According to ML-r²SCAN and r²SCAN+rVV10, Cs2PdBi2 [Cmcm] has an electronic permittivity of 9.
At the ML-hybrid DFT (HSE06) level, Ca3EuBi2IO7 [P21/c] shows an electronic permittivity of 4.2.
At the ML-r²SCAN+rVV10 and HSE06 level, K2MnSe2 [Ibam] shows an electronic permittivity of 3.8.
At the ML-DFT (r2SCAN) level, CsBa₂Ra₂Ca₂H₅S₄ [#2] shows an electronic permittivity by r2SCAN of 4.0.
At the ML-hybrid DFT (HSE06) level, K₃YNb₃AuO₁₁ [#11] shows an electronic permittivity of 4.3.
At the ML-hybrid DFT (HSE06) level, Ni₂Sc₂O₅ (nickel scandium oxide) [#55] shows an electronic permittivity of 4.4.
According to ML-hybrid DFT (HSE06), Er(OH)Se [#58] has an electronic permittivity of 4.9.
At the ML-hybrid DFT (HSE06) level, Ba₆SnO₈ (barium tin oxide) [#225] shows an electronic permittivity of 3.5.
According to ML-hybrid DFT (HSE06), BaMgZrO4 [P63] has an electronic permittivity of 3.1.
According to ML-DFT (r2SCAN), Ba₆V₂O₁₁ (barium vanadium oxide) [#1] has an electronic permittivity of 3.7.
At the ML-hybrid DFT (HSE06) level, CeHf7O16 [P1] shows an electronic permittivity of 4.6.
According to ML-hybrid DFT (HSE06), Be₄Al₅V₃O₁₆ (beryllium aluminum vanadium oxide) [#11] has an electronic permittivity of 3.6.
At the ML-hybrid DFT (HSE06) level, ordered Si₁.₅Ge₁.₅SbAsSe₃ [#1] shows an electronic permittivity of 9.
At the ML-r²SCAN and r²SCAN+rVV10 level, RbGdZnSe3 [Cmcm] shows an electronic permittivity of 5.1.
At the ML-hybrid DFT (HSE06) level, Ba₃VBS₇ [#62] shows an electronic permittivity of 5.0.
At the ML-hybrid DFT (HSE06) level, GaZrO₄ (gallium zirconium oxide) [#2] shows an electronic permittivity of 4.0.
At the ML-hybrid DFT (HSE06) level, MnNbF₆ (manganese niobium fluoride) [#12] shows an electronic permittivity of 2.2.
According to ML-hybrid DFT (HSE06), Ag₄Ga₃Sb(SO₄)₈ [#12] has an electronic permittivity of 2.8.
At the ML-DFT (r2SCAN) level, pyrochlore lutetium stannate shows an electronic permittivity of 4.1.
At the ML-HSE06, on the structure from r²SCAN level, Ca5Y4Os3O18 [P32] shows an electronic permittivity in HSE06 of 4.6.
According to ML-DFT (r2SCAN), Pb8O7S [P2/m] has an electronic permittivity of 6.7.
At the ML-hybrid DFT (HSE06) level, Ba₂ZnSe₂S [#36] shows an electronic permittivity of 5.1.
According to ML-r²SCAN and HSE06, Ba₂CaZnGaF₁₁ [#64] has an electronic permittivity of 2.2.
At the ML-DFT (r2SCAN) level, LuGaO₂F₂ [#15] shows an electronic permittivity by r2SCAN of 3.2.